Machine-learning estimates (not simulated directly):

* Ag2CdSiTe4 (No. 121), Al_Si, defect formation energy minimized over growth conditions: ML-r2SCAN+rVV10 with HSE06 band edges (remark: further charges may be stable) E_form at the VBM (q = 0) 0.59 eV
* ordered Hg0.5Zn0.5S (No. 31), Li_Zn, defect formation energy minimized over growth conditions: ML-r2SCAN with HSE06 band edges (remark: further charges may be stable) E_form at the VBM (q = 0) 0.76 eV
* Cu2BeGeS2Se2 (No. 5), Sb_Ge, defect formation energy minimized over growth conditions: ML-r2SCAN+rVV10 with HSE06 band edges (remark: further charges may be stable) E_form at the VBM (q = 0) 1.52 eV
* SiS2 (P21/c), O on S's site, in the growth that favours it most: ML-r2SCAN+rVV10 with HSE06 band edges (remark: further charges may be stable) E_form at the VBM (q = 0) 0.48 eV